YVO₄ (110) with a Na (110) overlayer; ML-r²SCAN+rVV10 with HSE06 band edges; Ec − EF at the interface 0.13 eV
SrGaSbO₅ (space group C2/c), Se_Sb; ML-r²SCAN with HSE06 band edges (remark: further charges may be stable); (+/0) defect level above the top of the valence band 2.69 eV
SiO₂-P₂O₅-Sc₂O₃ glass (molar ratio 88.3:6.1:5.6); ML-r2SCAN (remark: a learned potential made the glass); static dielectric constant 4.49
interface between amorphous Sm₀.₈Sc₀.₂O₁.₅ and Ge; ML-r²SCAN with hybrid band edges (remark: a learned potential made the glass; this method failed a lab check; 4f levels left out); conduction-edge offset (insulator relative to the semiconductor) 2.48 eV
LaScO3 (space group P42mc), at 300 K; ML-r²SCAN+U; lattice contribution to thermal conductivity in the isotopically pure limit 4.2 W/(m K)
BPH6 (space group Pmn21); ML-HSE06; high-frequency dielectric constant 2.55
amorphous La35Fe33Zr32 oxide; ML-r²SCAN+rVV10 (remark: a learned potential made the glass); Young's modulus E 98 GPa
film of tetragonal CuBS₂ (101) on orthorhombic Si₂CN₄ (100); ML-r²SCAN+rVV10 with HSE06 band edges; VBM of the film relative to the substrate 1.56 eV